Surrogate-model predictions

Formula; Space group; Case; Functional; Remark; Result
Ge; -; P_Ge–V_Ge pair, q = 0, diamond-cubic; ML-estimated HSE06; -; energy barrier for diffusion (excluding formation) 1.3 eV
silicon; -; extra, interstitial Si atom beside a Li interstitial; ML-HSE06; shallow levels aren't counted; ε(0/-1) − E_V 0.88 eV
monoclinic ZrO2; P21/c; Al on Zr's site next to Re on Zr's site; estimated HSE06; -; complex binding energy for total charge +3 0.36 eV
monoclinic HfO2; -; single Li interstitial as a nearest neighbour of one F atom in place of a host O atom; ML-HSE06; shallow levels aren't counted; 0/-2 ionization level above the VBM 5.61 eV
h-BN; P63/mmc; gallium on the boron site paired with a vacancy on the boron site; ML-HSE06; -; complex binding energy, Ga_B(0) + v_B(-3) → Ga_B–v_B(-3) 1.66 eV
beta-Si3N4; P63/m; Sn on Si's site next to interstitial H; estimated HSE06; -; pair binding energy at total charge -1 1.01 eV
θ-Al2O3; -; La at a site normally held by Al with one Cl atom in place of a host O atom as its nearest neighbour; surrogate HSE06; -; binding energy (positive if they attract) (Fermi level at the conduction band's bottom) 0.84 eV
tetragonal rutile SnO2; -; nearest-neighbour pair of the Be_Sn substitutional defect and the Zn_Sn substitutional defect; estimated HSE06; -; binding energy (positive if they attract) (Be_Sn(0) + Zn_Sn(0) → Be_Sn–Zn_Sn(0)) 1.62 eV